Properties predicted by machine learning for possibly hypothetical materials.

We ran ML-r²SCAN on non-crystalline Si0.58B0.22Y0.2O1.79 (remark: a learned potential made the glass) and found that its static k value is 6.20.
We ran ML-r²SCAN on non-crystalline In0.35Ga0.09P0.56 (remark: a learned potential made the glass) and found that its static k value is 17.1.
We ran ML-r²SCAN on amorphous Si94Pb6 oxynitride with 36% N (remark: a learned potential made the glass) and found that its static k value is 6.25.
When non-crystalline Al0.85Si0.11Ca0.04O1.535 is calculated with ML-r²SCAN (remark: a learned potential made the glass), the static k value is 8.2.
We ran ML-r²SCAN on amorphous Ta43Ag40Ge17 oxide (remark: a learned potential made the glass) and found that its static k value is 17.3.
We ran ML-r²SCAN on amorphous Hf73H27 at 2.067 g/cm³ (remark: a learned potential made the glass) and found that its static k value is 16.1.
When non-crystalline Ta0.48W0.41La0.11O2.595 is calculated with ML-r²SCAN (remark: a learned potential made the glass), the static k value is 14.3.
We ran ML-r²SCAN on amorphous Cu38Hf38Ta24 oxynitride with 8% N (remark: a learned potential made the glass) and found that its static k value is 19.0.
When amorphous Zr48Ba26Y26 oxynitride with 25% N is calculated with ML-r²SCAN (remark: a learned potential made the glass), the static k value is 19.9.
We ran ML-r²SCAN on non-crystalline As0.11Se0.57S0.32 (remark: a learned potential made the glass) and found that its static k value is 7.27.
When non-crystalline Ta0.65Zr0.28Sc0.07O2.29 is calculated with ML-r²SCAN (remark: a learned potential made the glass), the static k value is 20.0.
When non-crystalline Nb0.77Ti0.16Ga0.07O2.35 is calculated with ML-r²SCAN (remark: a learned potential made the glass), the static k value is 23.5.
When non-crystalline Nb0.3Ge0.11Se0.59 is calculated with ML-r²SCAN (remark: a learned potential made the glass), the static k value is 15.6.
We ran ML-r²SCAN on amorphous Si49B46Cr5 oxide (remark: a learned potential made the glass) and found that its static k value is 3.78.
When non-crystalline La0.59Ti0.18Zr0.15Ta0.08O1.745 is calculated with ML-r²SCAN (remark: a learned potential made the glass), the static k value is 24.5.
We ran ML-r²SCAN on non-crystalline Ge0.16Sb0.17P0.19Te0.48 (remark: a learned potential made the glass) and found that its static k value is 36.4.